Estimated by a model fitted to DFT

compound  functional  remark  work of separation [J/m2]
Fm-3m Pt(100) deposited on Pnma Na2S5(110)  ML-r2SCAN+rVV10  this method failed a lab check: work of separation  1.8
Cmcm LaRh(010) deposited on P6/mmm ScB2(10-11)  ML-r2SCAN+rVV10  -  2.2
I4/mmm Pa(110) deposited on P-4m2 InGaP2(001) [zincblende (100)]  ML-r2SCAN+rVV10  this method failed a lab check: work of separation  2.9
P6/mmm ScB2(10-11) on P63/mmc GaS(0001)  ML-r2SCAN+rVV10  this method failed a lab check: work of separation  0.5